Properties predicted by machine learning for real and hypothetical materials (not calculations)

We ran ML-r²SCAN+rVV10 on the F$\bar{4}$3m InAs(110)/C2/c ZrMo$_2$O$_8$(001) interface, fit 2 (remark: this method failed a lab check) and found that its work of separation per unit area is 0.41 J/m².